Machine-learning estimates, not calculations

germanium, C on Ge's site next to F on Ge's site by ML-predicted HSE06 → charge-neutral pair binding energy 0.94 eV
β-Ga2O3, nearest-neighbor pair of interstitial O and C at an O site by surrogate HSE06 (remark: shallow levels aren't counted) → +4/+2 level, VBM-referenced 1.8 eV
2H-molybdenum disulphide (P63/mmc), complex of an O atom occupying a S lattice site and an interstitial vanadium atom by ML-estimated HSE06 → association energy (positive if bound) for O_S[0] + vanadium_i[0] ⇌ (O_S-vanadium_i)[0] 0.22 eV
SrTiO3, interstitially diffusing Ni carrying total charge +2, tetragonal by ML-predicted r2SCAN → activation energy for migration 2.06 eV
zinc-blende BAs, mobile interstitial Pd [0] by estimated HSE06 → diffusion barrier 1.08 eV
Al2O3 (R-3c), He migration by the interstitial mechanism, corundum, charge +2 by ML-estimated r2SCAN → energy barrier for diffusion (excluding formation) 2.75 eV
diamond cubic Si (Fd-3m), Be on Si's site next to interstitial Cl by estimated HSE06 → binding energy (Fermi level at the valence band's top) 1.55 eV
wurtzite ZnO (P63mc), complex of Ge replacing a Zn atom and a Sr atom occupying a Zn site by ML-predicted HSE06 → binding energy for all-neutral constituents 0.08 eV